Estimated by a model fitted to DFT

tetragonal GeO2(100) covered by Ti3AlN(100)
functional: surrogate r²SCAN+rVV10
remark: this method failed a lab check: work of separation
interface separation energy: 4.16 J/m^2

ZnTe(111)A covered by Ag(111)
functional: surrogate r²SCAN+rVV10
remark: this method failed a lab check: work of separation
interface separation energy: 0.86 J/m^2

Pt3Si(11-1) covered by TiSi2(010) [Fddd]
functional: surrogate r²SCAN+rVV10
interface separation energy: 3.78 J/m^2

HfN(100) covered by PtSn2(110)
functional: surrogate r²SCAN+rVV10
interface separation energy: 1.84 J/m^2

HfB2(10-11) covered by hexagonal YSi2(10-10)
functional: surrogate r²SCAN+rVV10
interface separation energy: 2.77 J/m^2

Al(111) covered by FeB(110)
functional: surrogate r²SCAN+rVV10
interface separation energy: 3.09 J/m^2

TiB(001) covered by NbAs(001)
functional: surrogate r²SCAN+rVV10
interface separation energy: 4.26 J/m^2

KLaTe2(0001) covered by Li2CeP2(0001)
functional: surrogate r²SCAN+rVV10
interface separation energy: 0.24 J/m^2

WC(10-11) covered by NiS(11-20)
functional: surrogate r²SCAN+rVV10
interface separation energy: 3.15 J/m^2

Immm Sr2PdO3(001) on P-3m1 MgI2(01-11)
functional: surrogate r²SCAN+rVV10
interface separation energy: 0.56 J/m^2

SrAg5(11-21) covered by hexagonal C(0001)
functional: surrogate r²SCAN+rVV10
interface separation energy: 0.48 J/m^2

P4/nmm CuMnAs(100) on P63mc ZnS(10-10)
functional: surrogate r²SCAN+rVV10
remark: this method failed a lab check: work of separation
interface separation energy: 1.08 J/m^2

SnSe2(0001) covered by Ca3SiO(100)
functional: surrogate r²SCAN+rVV10
interface separation energy: 1.29 J/m^2

Pm-3m RuAl(100) on Pm-3m SrMg(110)
functional: surrogate r²SCAN+rVV10
interface separation energy: 3.04 J/m^2

Bi2Te2S(0001) covered by FeAl6(001)
functional: surrogate r²SCAN+rVV10
remark: this method failed a lab check: work of separation
interface separation energy: 0.66 J/m^2

P63/mcm Hf5Si3(0001) on Im-3m Mo(111)
functional: surrogate r²SCAN+rVV10
interface separation energy: 5.28 J/m^2